Learned estimates of DFT results (not calculations)

| compound | symmetry | case | method | remark | ionization potential [eV] |
|---|---|---|---|---|---|
| Nd3EuO6 | Ia-3, no. 206 | (111) surface | ML-DFT (r2SCAN) | 4f levels left out | 4.78 |
| MoLiO2 | C2/m, no. 12 | (20-1) surface | ML-r²SCAN+U | - | 3.06 |
| Al8Fe3Mg9Si12O48 | P1, no. 1 | (100) surface | ML-r²SCAN+U | - | 5.00 |
| Gd2S(S2)2 | C2/m | (001) surface | ML-DFT (r2SCAN) | - | 6.32 |
| ScY7O12 | C2/c, no. 15 | (110) surface | ML-DFT (r2SCAN) | - | 5.17 |
| InGa2N3 | Cmc21 | (010) surface | ML-r²SCAN+rVV10 | - | 5.68 |
| GaSBr | Pnnm, no. 58 | (010) surface | ML-r²SCAN+rVV10 | - | 7.33 |
| FeMnSiO5 | Pnnm, no. 58 | (010) surface | ML-DFT (r2SCAN) | - | 6.94 |
| K2Ta4Mo2O17 | P-3m1 | (0001) surface | ML-DFT (r2SCAN) | - | 7.10 |
| GeV2O4 | Fd-3m | (111) surface | ML-r²SCAN+U | - | 3.92 |
| CsGaSe2 | C2/c | (010) surface | ML-DFT (r2SCAN) | - | 4.69 |
| TcNa3O5 | P3121, no. 152 | (01-12) surface | ML-DFT (r2SCAN) | - | 5.01 |
| AmBa2O5 | Pnma, no. 62 | (110) surface | ML-DFT (r2SCAN) | - | 3.96 |
| C9H10N2O4S | P21, no. 4 | (001) surface | ML-DFT (r2SCAN) | - | 5.94 |
| Ti2Pb3O8 | R-3m, no. 166 | (01-15) surface | ML-DFT (r2SCAN) | - | 6.27 |
| Mg13Sr8Sb8As6 | P1, no. 1 | (10-1) surface | ML-r²SCAN+rVV10 | - | 3.69 |